| Compound | Symmetry | System | Method | Result |
|---|---|---|---|---|
| tetragonal ordered Mg0.5Hg0.25Cd0.25Se | P-42_1m, no. 113 | - | ML-r2SCAN+rVV10 | isotopically pure average lattice thermal conductivity at 300 K (r2SCAN, BTE) 1.80 W/m·K |
| Ca27(SO)(O2)26 | I4mm | - | ML-r2SCAN meta-GGA | isotopically pure average lattice thermal conductivity at 300 K (r2SCAN, BTE) 3.10 W/m·K |
| rhombohedral cadmium thiogallate | R-3m, no. 166 | T/K = 300 | ML-r2SCAN+rVV10 | monoisotopic lattice thermal conductivity 8.3 W/m·K |
| tetragonal sodium cadmium scandium fluoride NaCdScF6 | P4_2nm, no. 102 | temperature: 300 | ML-r2SCAN meta-GGA | isotopically pure average lattice thermal conductivity at 300 K (r2SCAN, BTE) 2.04 W/m·K |
| tetragonal CK5S4Se4 | P-42m, no. 111 | - | ML-r2SCAN meta-GGA | isotopically pure average lattice thermal conductivity at 300 K (r2SCAN, BTE) 0.47 W/m·K |
| trigonal B3InO24Re4Sr4 | P-31c, no. 163 | - | ML-r2SCAN meta-GGA | isotopically pure average lattice thermal conductivity at 300 K (r2SCAN, BTE) 1.21 W/m·K |
| AlGaNi2O6 | Pm | temperature: 300 | ML-r2SCAN meta-GGA | isotopically pure average lattice thermal conductivity at 300 K (r2SCAN, BTE) 14.8 W/m·K |
| monoclinic ordered Sc0.125Al0.875N | Cm, no. 8 | - | ML-r2SCAN meta-GGA | isotopically pure average lattice thermal conductivity at 300 K (r2SCAN, BTE) 103 W/m·K |
| monoclinic tungsten tantalum oxide WTa2O6 | C2/c, no. 15 | T/K = 300 | ML-r2SCAN+U | monoisotopic lattice thermal conductivity 12.7 W/m·K |
| trigonal gallium aluminum oxide Ga2Al4O9 | P-3c1, no. 165 | - | ML-r2SCAN meta-GGA | isotopically pure average lattice thermal conductivity at 300 K (r2SCAN, BTE) 16.1 W/m·K |
| tetragonal neodymium aluminum rhodium oxide Nd21Al2Rh7O45 | P4bm, no. 100 | T/K = 300 | ML-r2SCAN+U | monoisotopic lattice thermal conductivity 2.94 W/m·K |
| monoclinic lanthanum zinc nickel oxide La2ZnNiO6 | P2_1/c, no. 14 | T/K = 300 | ML-r2SCAN+U | monoisotopic lattice thermal conductivity 3.6 W/m·K |